Predictions of a model fitted to DFT for possibly hypothetical materials

We ran ML-r2SCAN with HSE06's shift on amorphous Sb54Se13Te24S9 (remark: a learned potential made the glass; this method failed a lab check) and found that its estimated Tauc band gap is 0.54 eV.